Compound; Theory; Remark; Work of separation [J/m²]
R-3m KYS₂(10-14)/R-3c MgCO₃(10-14); ML-r²SCAN+rVV10; this method failed a lab check; 0.5
Pm-3m SrMg(100)/C2/m BaBiO₃(20-1); ML-r²SCAN+rVV10; this method failed a lab check; 3.8
P4/nmm NdSF(001)/Pbcn AlTaO₄(010); ML-r²SCAN+rVV10; this method failed a lab check; 0.8
Fm-3m K₂Pt(110)/Pnma BaCl₂(001); ML-r²SCAN+rVV10; this method failed a lab check; 0.5
Fm-3m VN(100)/Pm-3m Ti₃AlC(100); ML-r²SCAN+rVV10; this method failed a lab check; 3.9
P6₃/mmc Co(0001)/Pm-3m KHgF₃(110); ML-r²SCAN+rVV10; this method failed a lab check; 1.7
Fm-3m RbBr(100) on I41/amd TiO2(112); ML-r²SCAN+rVV10; this method failed a lab check; 0.3
I4/mmm Pt₂Si(100)/P4₂/m PdSe(001); ML-r²SCAN+rVV10; this method failed a lab check; 1.8
P2₁/c Sr₂B₂O₅(001)/P2₁/m TiS₃(10-1); ML-r²SCAN+rVV10; this method failed a lab check; 0.6
Cmcm ZrGe₂(010)/Pna2₁ MgSiN₂(100); ML-r²SCAN+rVV10; this method failed a lab check; 2.3
P2₁/c SrNb₂O₆(101)/R-3m Ba₃P₂O₈(0001); ML-r²SCAN+rVV10; this method failed a lab check; 0.6
P6₃/mmc Ti₂InN(0001)/Fm-3m RbCl(100); ML-r²SCAN+rVV10; this method failed a lab check; 0.5
Fm-3m Cu(100)/P2₁3 RhSi(111); ML-r²SCAN+rVV10; this method failed a lab check; 3.3
P63mc CdS(11-20) on C2/c BiVO4(010); ML-r²SCAN+rVV10; this method failed a lab check; 0.6
P2₁3 PtAl(100)/P4/nmm ZrSiS(001); ML-r²SCAN+rVV10; this method failed a lab check; 0.9
Ia-3 Lu₂O₃(100)/I4₁/a SrMoO₄(001); ML-r²SCAN+rVV10; this method failed a lab check; 1.3
Fm-3m PaN(111)/Fm-3m Cu(110), coincidence cell 4; ML-r²SCAN+rVV10; this method failed a lab check; 3.3
I4/mmm Ba2ZrO4(001) on P-4m2 HgCdTe2(100) [zincblende (110)]; ML-r²SCAN+rVV10; this method failed a lab check; 0.4
Pnma Ru₂Si(001)/R-3m KLaO₂(10-14), coincidence cell 3; ML-r²SCAN+rVV10; this method failed a lab check; 1.2
Fm-3m NaCl(100)/I4/mmm Sr₂ZnN₂(001); ML-r²SCAN+rVV10; this method failed a lab check; 0.5
Pnma SrZnO2(001) on R-3 ZnSnF6(01-12); ML-r²SCAN+rVV10; this method failed a lab check; 1.6
Fm-3m NaCl(100)/R-3m Pt₂Te₃(0001); ML-r²SCAN+rVV10; this method failed a lab check; 0.3
R-3c LaAlO₃(01-12)/F-43m GaP(110); ML-r²SCAN+rVV10; this method failed a lab check; 1.5
F-43m AlAs(110)/R-3 CaSnO₃(10-14), coincidence cell 3; ML-r²SCAN+rVV10; this method failed a lab check; 1.6
P63/mcm Y5Ge3(10-10) on P42/mnm GeO2(110); ML-r²SCAN+rVV10; this method failed a lab check; 3.1
P-6m2 TaN(10-10)/Pnma YScO₃(100), coincidence cell 3; ML-r²SCAN+rVV10; this method failed a lab check; 1.6
Fm-3m SrF₂(111)/Pm-3m CsPbCl₃(100); ML-r²SCAN+rVV10; this method failed a lab check; 0.3
Pbcn V₂C(010)/F-43m InAs(110); ML-r²SCAN+rVV10; this method failed a lab check; 2.4
P21/c Pb2O3(100) on Cc Cu2SiSe3(010), fit 2; ML-r²SCAN+rVV10; this method failed a lab check; 1.0
P-3m1 Co2AlSi2(01-11) on R-3 CaPtF6(01-12); ML-r²SCAN+rVV10; this method failed a lab check; 2.0
P6₃/mmc Zr₂InN(0001)/F-43m GaSb(111)A, coincidence cell 3; ML-r²SCAN+rVV10; this method failed a lab check; 2.8
Pnma Ir3Si4(100) on R-3m RbPrSe2(0001); ML-r²SCAN+rVV10; this method failed a lab check; 0.4